# Estimates from a network trained on simulations for real and hypothetical materials (not calculations)

With ML-r2SCAN+rVV10 with HSE06 band edges, we obtain for monolayer α-In2Se3 (octahedral In down) on Pd(111) (remark: this method failed a lab check) an E$_{c}$ − E$_{F}$ at the interface of -0.20 eV.

Calculations on V$_{2}$AlC on top of 4H-SiC(000-1) with ML-r2SCAN yield an interface energy per unit area of 0.44 J m⁻².

Calculations on the (110) surface of Mn3AlC (space group Pm-3m) with ML-r2SCAN yield an E$_{vac}$ − E$_{F}$ of 3.82 eV.

Calculations on a neutral Rh vacancy in Zr6RhAl2 (space group P-62m) (Rh-rich) with ML-r2SCAN yield a defect formation energy of 2.91 eV.

With ML-r2SCAN, we obtain for the tetragonal Ho$_{2}$Au$_{2}$Sn (221) surface (space group P4/mbm, No. 127) an E$_{vac}$ − E$_{F}$ of 3.73 eV.

With ML-r2SCAN+rVV10, we obtain for a-Ta$_{0.92}$W$_{0.08}$O$_{x}$ (remark: a learned potential made the glass) a Young modulus of 85 GPa.

With ML-r2SCAN, we obtain for amorphous Al72Si28 oxynitride with 22% N (remark: a learned potential made the glass) a static dielectric constant of 8.1.

Calculations on a-Se$_{0.41}$Sb$_{0.36}$Ga$_{0.23}$ with ML-r2SCAN+D3 (remark: a learned potential made the glass) yield an energy of formation (E$_{form}$) of -0.29 eV atom⁻¹.

With ML-r2SCAN+rVV10 with HSE06 band edges, we obtain for P on In's site in InGa2P3 (space group Cc) (remark: further charges may be stable) an acceptor ionization energy (1−/0) of 1.83 eV.

With ML-r2SCAN, we obtain for the tetragonal Sr$_{4}$Ga$_{2}$N (001) surface (space group I4$_{1}$/amd, No. 141) an E$_{vac}$ − E$_{F}$ of 2.77 eV.

Calculations on a-Ge$_{0.5}$Se$_{0.23}$Te$_{0.15}$In$_{0.12}$ with ML-r2SCAN+rVV10 (remark: a learned potential made the glass) yield a material density of 5.37 g cm⁻³.

With ML-PBEsol + spin-orbit coupling, we obtain for tetragonal NbWS$_{4}$ (space group P4bm, No. 100) a room-temperature resistivity of 73 μΩ-cm.

Calculations on hexagonal Sr$_{2}$Pd$_{12}$Zn$_{7}$ (space group P-6, No. 174) with ML-HSE06 yield a predicted bandgap energy of 0.00 eV.

Calculations on the S–Ta exchange defect in orthorhombic Ta$_{3}$S$_{2}$ (space group Aem2, No. 39) (charge: 0) with ML-r2SCAN yield a swap energy ΔE$_{swap}$ for two nearby atoms of 4.94 eV.

Calculations on the (001) surface of Ti3Se (space group P42/n) with ML-r2SCAN+D4 yield an E$_{vac}$ − E$_{F}$ of 3.68 eV.

Calculations on Pt dissolved in Al at 900 K with ML-r2SCAN yield a free energy of grain boundary segregation of -0.55 eV.